{"compound": "CeFe4P12", "space_group": "Im-3", "system": "Si at the P position, in the growth that favours it most", "method": "ML-r2SCAN with HSE06 band edges", "remark": "further charges may be stable", "formation energy (EF = Eg/2) [eV]": 0.68}
{"compound": "TiCo8Ir2Rh", "space_group": "Pm", "method": "ML-DFT (r2SCAN)", "bulk modulus [GPa]": 221}
{"compound": "Sn4Br7F9", "space_group": "P2", "method": "ML-hybrid DFT (HSE06)", "estimated Eg [eV]": 2.88}
{"compound": "Zn2TiTe4", "space_group": "Pm", "method": "ML-hybrid DFT (HSE06)", "estimated Eg [eV]": 0.10}